interface between NbSn and alumina, interfacial oxygen 2 nm⁻² by ML-DFT (r2SCAN) (remark: a learned potential made the glass; this method failed a lab check) => Φ_m,eff 4.6 eV